Estimates, from a fitted model

For each compound: ML-estimated direct gap [eV]; ML-estimated bulk modulus B [GPa]; ML-estimated thermal conductivity k [W/(m K)]
silver copper gallium selenide (AgCuGa2Se4) is 1.42 58 1.5
strontium copper oxide (Sr0.98Cu0.02O) is 3.80 94 6.1
Ba3Si2Ag2S8 is 3.42 44.8 0.64
lanthanum gallium nitride (La0.2Ga0.8N) is 3.53 161 7.0
Ge3As4 is 1.02 46.7 5.1
YbMn2O4 is 1.62 143 3.6
KSbSe3 is 1.76 17.0 0.9
Mg4SiN4 is 4.24 138 6.0
Ge0.94Al0.06S is 1.74 33.7 1.6
NbZn3Se4 is 1.59 39.8 3.6
rubidium selenide (RbSe) is 2.29 16.3 0.8
molybdenum tungsten oxide (Mo0.24W0.76O2) is 1.22 254 13
As0.98Sn0.02 is 1.24 37.7 5.4
Ga4GeSe4 is 2.10 42.1 2.4
SnPb2Se2.7S0.3 is 0.35 50.0 0.9
GeS0.61O0.39 is 2.07 31.3 1.8